Estimates, from a fitted model

# ML-estimated electron work function [eV]; ML-estimated fusion temperature [K]; ML-estimated thermal conductivity [W/(m K)]
La0.98Ho0.02B6.09 2.92, 2971, 99
BaFe1.9Co0.1As2 3.18, 1523, 2.22
SnH5CI1.91Br1.09N2 4.90, 520, 1.05
Pb0.95Sn0.05 4.19, 530, 19.4
TlY0.3Sb0.7Te2 4.67, 999, 0.59
BiCr2PrO6 (space group Pnma) 4.65, 2005, 1.94